Surrogate-model predictions for known or invented materials (not simulated directly).

Ga33.5Ti5.4O61.1 glass; ML-r2SCAN (remark: a learned potential made the glass); formation energy: -2.37 eV atom⁻¹
Mg30.3Al10.9Si4.1O54.8 glass; ML-r2SCAN (remark: a learned potential made the glass); formation energy: -2.90 eV atom⁻¹
amorphous Al50Y27Ge13Ti10 oxide; ML-r2SCAN (remark: a learned potential made the glass); formation energy: -3.18 eV atom⁻¹
amorphous As21Sb17Si6Se56; ML-r2SCAN+D3 (remark: a learned potential made the glass); formation energy: -0.14 eV atom⁻¹
amorphous Sb28Si45Se27; ML-r2SCAN+D3 (remark: a learned potential made the glass); formation energy: -0.08 eV atom⁻¹
Ti14.1Al11.6Si9.5O64.7 glass; ML-r2SCAN (remark: a learned potential made the glass); formation energy: -3.02 eV atom⁻¹
gallium-arsenic-selenium glass (35 at.% Ga, 46 at.% As and 19 at.% Se); ML-r2SCAN+D3 (remark: a learned potential made the glass); formation energy: -0.33 eV atom⁻¹
germanium-antimony-selenium glass (48 at.% Ge, 19 at.% Sb and 33 at.% Se); ML-r2SCAN+D3 (remark: a learned potential made the glass); formation energy: -0.04 eV atom⁻¹
Si19.1Y11.8Ta3.8O65.3 glass; ML-r2SCAN (remark: a learned potential made the glass); formation energy: -3.21 eV atom⁻¹
amorphous La59Ga41 oxide; ML-r2SCAN (remark: a learned potential made the glass); formation energy: -3.03 eV atom⁻¹
amorphous S49La29Ta22 oxide; ML-r2SCAN (remark: a learned potential made the glass); formation energy: -2.80 eV atom⁻¹
amorphous SiO2–Al2O3–SrO–Y2O3 (88.3 mol% SiO2, 4.3 mol% Al2O3, 5.3 mol% SrO, 2.1 mol% Y2O3); ML-r2SCAN (remark: a learned potential made the glass); formation energy: -2.99 eV atom⁻¹
amorphous Ge29As4S67; ML-r2SCAN+D3 (remark: a learned potential made the glass); formation energy: -0.24 eV atom⁻¹
gallium-germanium-tellurium glass (10 at.% Ga, 15 at.% Ge and 75 at.% Te); ML-r2SCAN+D3 (remark: a learned potential made the glass); formation energy: -0.01 eV atom⁻¹
amorphous Si71Al24La5 oxynitride with 9% N; ML-r2SCAN (remark: a learned potential made the glass); formation energy: -2.79 eV atom⁻¹
amorphous Al57Si43 oxynitride with 24% N; ML-r2SCAN (remark: a learned potential made the glass); formation energy: -2.51 eV atom⁻¹
amorphous Al33Si31Y22La14 oxide; ML-r2SCAN (remark: a learned potential made the glass); formation energy: -3.33 eV atom⁻¹
Al21.4Si11.4Ti4.1O63.1 glass; ML-r2SCAN (remark: a learned potential made the glass); formation energy: -3.06 eV atom⁻¹
Si21.9Mg17.2O60.9 glass; ML-r2SCAN (remark: a learned potential made the glass); formation energy: -2.92 eV atom⁻¹
germanium-antimony-selenium glass (6 at.% Ge, 13 at.% Sb and 81 at.% Se); ML-r2SCAN+D3 (remark: a learned potential made the glass); formation energy: -0.03 eV atom⁻¹
Si30.5Ti1.7Y1.3O66.4 glass; ML-r2SCAN (remark: a learned potential made the glass); formation energy: -2.97 eV atom⁻¹
amorphous Ga9Si7Se64S20; ML-r2SCAN+D3 (remark: a learned potential made the glass); formation energy: -0.16 eV atom⁻¹
amorphous As61Al26Y13 oxide; ML-r2SCAN (remark: a learned potential made the glass); formation energy: -2.45 eV atom⁻¹
La21.6Si16.3O56.5N5.6 glass; ML-r2SCAN (remark: a learned potential made the glass); formation energy: -3.25 eV atom⁻¹